Estimated by a model fitted to DFT

Q: What does surrogate r2SCAN+rVV10 give for SrIn2P2 (0001) on top of Tl2PtCl6 (111)?
A: The work of separation is 1.06 J/m².

Q: What does surrogate r2SCAN+rVV10 give for NdB3O6 (10-1) on top of BiInO3 (110)?
A: The work of separation is 1.1 J/m².

Task: estimate the surrogate r2SCAN+rVV10 result for NdB6 (111) on top of Ba5Nb4O15 (0001) (remark: this method failed a lab check: work of separation).
Answer: work of separation 1.04 J/m²

Task: estimate the surrogate r2SCAN+rVV10 result for SrMg (100) on top of LiPd (10-10).
Answer: work of separation 2.82 J/m²